Approximate values from a learned model for possibly hypothetical materials (not first-principles results):

[ML-r²SCAN+rVV10] ordered Hg0.2Zn0.8Te (110) surface (I-4m2, #119): E_vac − E_VBM = 5.37 eV
[ML-DFT (r2SCAN)] NaY2AsS2 (01-18) surface (R-3m, #166): E_vac − E_VBM = 4.38 eV
[ML-r²SCAN+U] GdAgO2 (R-3m), (01-12) surface: E_vac − E_VBM = 5.22 eV
[ML-r²SCAN+rVV10] MgSnAs2 (111) surface (I-42d, #122): E_vac − E_VBM = 5.06 eV
[ML-r²SCAN+rVV10] Al2HfSe5 (P-1), (001) surface: E_vac − E_VBM = 6.11 eV
[ML-r²SCAN+rVV10] Ba4IrO6 (201) surface (C2/m, #12): E_vac − E_VBM = 1.76 eV
[ML-DFT (r2SCAN)] Cs2PtC2 (10-10) surface (P-3m1, #164): E_vac − E_VBM = 1.52 eV
[ML-DFT (r2SCAN)] CaZrTeO6 (0001) surface (P312, #149): E_vac − E_VBM = 5.97 eV
[ML-DFT (r2SCAN)] Zn2P2S6 (zinc hexathiohypodiphosphate) (R-3, #148), (10-11) surface plane: E_vac − E_VBM = 6.19 eV
[ML-DFT (r2SCAN)] AlSiPS (10-11) surface (P3m1, #156): E_vac − E_VBM = 5.66 eV
[ML-DFT (r2SCAN)] Ca2Cd2CuBi2IrO16 (001) surface (P-1, #2): E_vac − E_VBM = 6.35 eV
[ML-DFT (r2SCAN)] GaSiThN (11-20) surface (R3m, #160): E_vac − E_VBM = 3.82 eV